Surrogate-model predictions

1. monoclinic HfO₂, Sn–K complex (Sn_Hf–K_Hf): surrogate HSE06 hybrid DFT binding energy (positive if they attract) (Fermi level at the conduction band's bottom) -0.88 eV